Estimates, from a fitted model

# ML-estimated elastic constant C44 [gigapascals]; ML-estimated room-temperature thermal conductivity [W/(m K)]
Te3Sn [Pm-3n] 20.8, 6.6
Pb0.3Pd0.7O2 64, 10.2
Ti3N 86, 14.7
Ge0.8Sn0.2 46.6, 7.9
I2C 5.8, 2.90
F 1.66, 2.33
Lu2MgO4 [Fd-3m] 82, 6.1
Zn0.95Mg0.05Te 30.4, 6.6
SrBrCl 13.4, 1.10
Br6K2Pd 8.9, 0.78
Zn3Fe2C3O12 47.0, 3.78
Nb3Rh0.25Au0.75 [Pm-3n] 61, 8.3
Li2HgI4 9.2, 0.62
Fe0.81Mn0.19 128, 30.4
Pb0.42P0.58 20.6, 2.56
Na3SI0.3Br0.7 14.9, 1.44